Q: What does ML-HSE06 give for CsAgInF₆ (space group #1)?
A: The estimated bandgap is 2.8 eV.

Task: estimate the ML-HSE06 result for KVSF₃ (space group #62).
Answer: estimated bandgap 3.2 eV

Q: What does ML-HSE06 give for PdIn₂Se₄ (space group #87)?
A: The estimated bandgap is 1.8 eV.

Task: estimate the ML-HSE06 result for CsNbTeO₆ (space group #91).
Answer: estimated bandgap 3.9 eV

Q: What does ML-HSE06 give for SrBi2Te2Se4 (space group C2/m)?
A: The estimated bandgap is 0.9 eV.

Task: estimate the ML-HSE06 result for Cs3Li2CuSi3S12 (space group P21/c).
Answer: estimated bandgap 3.0 eV

Task: estimate the ML-HSE06 result for RbNb(VO₄)₂ (space group #12).
Answer: estimated bandgap 3.9 eV

Q: What does ML-HSE06 give for Cu₄CoInGe₄ (space group #218)?
A: The estimated bandgap is 0.0 eV.

Task: estimate the ML-HSE06 result for Ho₇LuTa₈C₁₆ (space group #166) (remark: 4f levels left out).
Answer: estimated bandgap 0.0 eV

Task: estimate the ML-HSE06 result for Be₂ZnSi₄P₂N₆O₇ (space group #11).
Answer: estimated bandgap 5.6 eV

Task: estimate the ML-evGW0 result for AlGeSe (space group #164).
Answer: estimated bandgap 1.5 eV

Task: estimate the ML-HSE06 result for LaIn₃B₆N₄O₉ (space group #148).
Answer: estimated bandgap 4.2 eV

Task: estimate the ML-HSE06 result for Ca₂₆Mg(O₂)₂₇ (space group #139).
Answer: estimated bandgap 4.8 eV

Task: estimate the ML-HSE06 result for MgMn₂Ti₃(PO₄)₆ (space group #146).
Answer: estimated bandgap 2.3 eV

Task: estimate the ML-HSE06 result for Cu8O17F15 (space group P-1).
Answer: estimated bandgap 1.1 eV

Q: What does ML-G0W0 with spin-orbit coupling give for Mg₁₀Si₂B₂Se₃O₁₄ (space group #9)?
A: The estimated bandgap is 5.5 eV.